K2HfV2Te2O14 (P-31c) by ML-r2SCAN -> B 41 GPa
MgZrV2Cr2 (F-43m) by ML-r2SCAN -> B 83 GPa
La2MgPd3Si4 (P-4m2) by ML-r2SCAN -> B 113 GPa
Ba2LaAl2Ge2 (Immm) by ML-r2SCAN -> B 40 GPa